Output of a DFT surrogate for real and hypothetical materials (not first-principles results)

Calculations on Mg13Cd2Zn3Ba3O21 (Cm) with ML-r2SCAN+U yield a bulk modulus K of 117 GPa.
Calculations on a-Ge$_{0.64}$Mg$_{0.19}$Al$_{0.17}$O$_{1.479}$N$_{0.164}$ with an ML model of a learned potential yield a ρ$_{mass}$ of 3.51 g cm⁻³.
With ML-r²SCAN, we obtain for MgSb3Rh4 (R-3m) a plasma frequency of 4.37 eV.
With ML-r2SCAN+rVV10, we obtain for $\mathrm{V_{N}}^{0}$ in monoclinic C$_{20}$H$_{12}$Br$_{2}$N$_{2}$ (P2$_{1}$) (in the nitrogen-rich limit) a formation energy E$_{f}$ of 2.35 eV.
Calculations on the (015) surface of CuPdS2 (Pnma) with ML-r²SCAN yield a work function of 5.54 eV.
With ML-HSE06+SOC, we obtain for the interface of GaSb with GaAs$_{1-x}$Sb$_{x}$ (x = 0.375) (substrate: InP(001)) (remark: this method failed a lab check) an E$_{v}$(GaSb) - E$_{v}$(GaAs$_{0.625}$Sb$_{0.375}$) of 0.48 eV.
With ML-r²SCAN, we obtain for Ba3RuO5 (P4/nbm) a ΔE$_{f}$ of -2.37 eV per atom.
With ML-r2SCAN+U, we obtain for monoclinic Ga$_{4}$MgMnO$_{8}$ (Cm) a bulk modulus K of 171 GPa.
With ML-HSE, we obtain for monoclinic Br$_{6}$KNb (C2/c) an estimated bandgap of 2.28 eV.
Calculations on orthorhombic Sb$_{2}$Sr$_{2}$Zn (Pbcm) with ML-r2SCAN+rVV10 yield a hole effective mass m$_{h}$* of 0.34 m0.
With ML-r2SCAN+rVV10, we obtain for the (10-1) facet of monoclinic CaS$_{6}$Sn$_{3}$ (P2$_{1}$/m) a surface energy γ of 0.35 J/m².
With ML-r²SCAN, we obtain for tetragonal As$_{2}$CuY (P4/nmm) a plasma frequency of 5.37 eV.
Calculations on the MgBr$_{2}$ (0001)/CdP$_{2}$ (110) heterojunction, lattice match 2 with ML-r2SCAN+rVV10 with HSE06 band edges yield an E$_{v}$(MgBr$_{2}$) - E$_{v}$(CdP$_{2}$) of -3.30 eV.
With ML-r2SCAN+rVV10, we obtain for a film of HfS$_{3}$ (001) on Nb$_{3}$Si (100) (remark: this method failed a lab check) an ideal work of separation (W$_{sep}$) of 2.81 J/m².
Calculations on orthorhombic Eu$_{3}$Ga$_{4}$Pd$_{4}$ (Immm) with ML-r²SCAN yield a plasma frequency of 3.06 eV.
With ML-r²SCAN, we obtain for the (131) facet of monoclinic C$_{2}$VW$_{2}$ (C2/c) a work function of 4.34 eV.
With ML-r2SCAN+rVV10, without spin-orbit coupling, averaged at 300 K, over all directions, we obtain for hexagonal AgFe$_{2}$KO$_{4}$ (P6$_{3}$/mmc) an avg. m$_{h}$* of 3.24 m0.
Calculations on Fm-3m Cu(100) on P-3m1 CaMg2Bi2(10-11) with ML-r2SCAN+rVV10 with HSE06 band edges (remark: this method failed a lab check) yield an n-type Schottky barrier height of 0.46 eV.
With ML-DD-RSH-CAM with spin-orbit coupling, we obtain for orthorhombic Mn$_{3}$O$_{9}$Sb (Pnma) an estimated bandgap of 3.13 eV.
Calculations on amorphous Sr69As31 oxynitride with 22% N with ML-r²SCAN (remark: a learned potential made the glass) yield a formation energy per atom (ΔE$_{f}$) of -2.36 eV per atom.
With ML-r²SCAN, we obtain for amorphous Ni51Si39K10 oxide (remark: a learned potential made the glass) a static dielectric constant of 7.27.
With ML-r2SCAN+rVV10, we obtain for orthorhombic COS (Pnma) a ΔE$_{f}$ of -0.41 eV per atom.
Calculations on cubic ordered In$_{0.75}$Al$_{0.25}$P (P-43m) with ML-HSE yield an estimated bandgap of 2.07 eV.
Calculations on 1L-ZrNCl contacted by Ti (0001) with ML-r2SCAN+rVV10 with HSE06 band edges (remark: this method failed a lab check) yield an n-type Schottky barrier height of -0.23 eV.
Calculations on orthorhombic Hf$_{2}$SnZr (Cmcm) with ML-r²SCAN yield a plasma frequency of 2.97 eV.
With ML-r²SCAN, we obtain for the (010) surface of Cs2LiTaO5 (Pbca) an ionization energy of 4.21 eV.
With ML-r2SCAN+rVV10 with HSE06 band edges, we obtain for S on Bi's site in Ba5Bi4 (Cmce) (remark: further charges may be stable) a (+/0) donor level above the valence band of 0.37 eV.
With ML-HSE, we obtain for orthorhombic AlO$_{5}$ScSr$_{2}$ (Ima2) an estimated bandgap of 4.96 eV.
With ML-HSE, we obtain for monoclinic C$_{20}$H$_{28}$Na$_{2}$O$_{26}$Mg (C2/m) an estimated bandgap of 3.45 eV.
With ML-r²SCAN, we obtain for Li3ThInPo2Au3 (P-6m2) a bulk modulus K of 55 GPa.
Calculations on amorphous As26Al22Se52 with ML-r2SCAN+D3 (remark: a learned potential made the glass) yield a formation energy per atom (ΔE$_{f}$) of -0.47 eV per atom.
Calculations on the (11-2) facet of monoclinic Bi$_{4}$GeS$_{7}$ (C2/m) with ML-RPBE yield a RPBE ΔE$_{ads}$(*O) of 1.32 eV.